Estimates, from a fitted model

# ML-estimated refractive index; ML-estimated band gap E_g [electron volts]; ML-estimated fusion temperature [kelvin]; ML-estimated mean atomic volume [Å³]
GaLiHPO5 is 1.66 6.65 1100 9.46
CP2O7 is 1.55 8.21 760 12.41
Na4SO5 is 1.49 5.06 1100 12.61
CuCo2P2O8 is 1.81 2.87 1300 11.07
TlSF5 is 1.51 5.40 350 17.27
La4H3NS3 is 2.58 2.31 1600 19.11
GaV6KSi3O23 is 1.93 2.73 1200 13.74
LiMnCl3 (Pnma) is 1.71 5.13 770 20.9
N2H8SnCl4 is 1.73 3.85 450 14.24
FeNaPHO5 is 1.80 2.56 1000 10.41
SiH8N2Cl6 is 1.60 6.43 360 15.01
PH6ClO4 is 1.50 7.04 370 11.00
Zn2GeS4 (R-3) is 2.31 3.09 1300 21.3
CuHg2C4S2O4 is 1.99 2.58 660 18.59
Mo3Co2K2O12 is 1.85 2.40 1200 15.94
MgCa2Ge2O7 is 1.69 5.49 1600 13.57
Ca0.14Ba0.21Sr0.33Pt0.32F2 is 1.55 3.67 1300 15.65
arsenic trifluoride is 1.47 6.23 300 16.48
RbBr0.8Cl0.2O3 is 1.64 5.35 640 18.10
NiVLa3O8 is 2.21 2.02 2000 12.96
Nd3Ga5S12 is 2.52 2.64 1400 21.9
Sm2Ge2O7 is 1.89 5.02 1800 13.20
EuNaF3Si2Sb2O7 is 1.74 2.76 1200 14.39
Zr0.87Cd0.13O2 is 2.16 4.98 2200 11.83